Properties predicted by machine learning for real and hypothetical materials.

Calculations on Sc6CoPd2 in Amm2, no. 38 with ML-r2SCAN meta-GGA yield a second-order elastic constant C66 of 30.6 GPa. With ML-r2SCAN meta-GGA, we obtain for Hf3ZrGa26Ir2 in P31m a second-order elastic constant C12 of 66 GPa.